A neutral silver vacancy in AuSnAg (space group No. 198) (under silver-rich conditions) was studied in ML-r2SCAN+rVV10, where its E_f equals 0.41 eV. the Ge(100)/Zr3Ga2 interface was studied in ML-r2SCAN with HSE06 band edges (remark: this method failed a lab check), where its n-type Schottky barrier equals 0.45 eV. Within ML-r2SCAN, GeRuSiO6 (space group P-31m) is found to have a static dielectric constant of 17.2. Within ML-r2SCAN+U, the (100) surface plane of Rb2Al2O(OH)6 (space group No. 41) is found to have an ionization energy of 5.41 eV.